# Properties predicted by machine learning

ML-r2SCAN+rVV10 run on interface between Bi(0001) and V2O5(001) (shcherbinaite structure) (remark: this method failed a lab check) finished: ideal work of separation = 0.49 J m⁻²
ML-r2SCAN+U run on CdMnNpO6 [P42nm] finished: predicted band-gap energy = 1.04 eV
ML-r2SCAN with HSE06 band edges run on VSi2 on 3C-SiC(110) (remark: this method failed a lab check) finished: Schottky barrier to the conduction band = 0.51 eV
ML-r2SCAN+U run on CsMn2As2O7Cl [Pma2], (010) surface finished: specific surface energy = 0.38 J m⁻²
ML-r2SCAN with HSE06 band edges run on praseodymium indate [Pnma], interstitial H atom, under the most favorable growth conditions for the defect (remark: further charges may be stable) finished: midgap formation energy = 0.61 eV
ML-r2SCAN+rVV10 with HSE06 band edges run on TiS2–1L ZrS2 interface (remark: this method failed a lab check) finished: Schottky barrier to the conduction band = 0.86 eV
ML-r2SCAN+rVV10 and HSE06 run on K2PtSSe [Imm2] finished: ε(0) = 8.2
ML-r2SCAN with HSE06 band edges run on H4I2KN [I41/amd], substitutional Se on the I site (remark: further charges may be stable) finished: (-/0) CTL above the VBM = 1.99 eV
ML-r2SCAN+rVV10 with HSE06 band edges run on R-3m Bi4Se3(0001) on Fm-3m ZnF2(111) (remark: this method failed a lab check) finished: Schottky barrier to the conduction band = 1.03 eV
ML-r2SCAN+rVV10 run on rhombohedral RbTbS2(10-14)/orthorhombic AgCu2PS4(110) (remark: this method failed a lab check) finished: ideal work of separation = 0.50 J m⁻²
ML-r2SCAN+rVV10 run on Ca3Ga28Bi5As25 [F-43m] finished: CBM effective mass = 0.066 m0
ML-DFT-r2SCAN run on Ca5Sb3 on Ga2AsSb(110) finished: γ_int = -0.05 J m⁻²
ML-DFT-HSE06 run on Ca2Cl5Rb3S [Pnma] finished: predicted band-gap energy = 4.50 eV
ML-DFT-r2SCAN run on non-crystalline Si-Ti-O-N (cation ratio Si:Ti = 64:36, N/(N+O) = 0.19) (remark: a learned potential made the glass) finished: predicted energy gap including band tails = 2.19 eV
ML-r2SCAN+rVV10 with HSE06 band edges run on monolayer GaTe on Cd(10-10) (remark: this method failed a lab check) finished: Schottky barrier to the conduction band = 0.53 eV
an ML model of a dielectric-dependent hybrid + SOC run on BiScO3/BaSnO3 on LaInO3(001) (remark: this method failed a lab check) finished: valence band discontinuity ΔEv (positive if higher in BiScO3) = 1.15 eV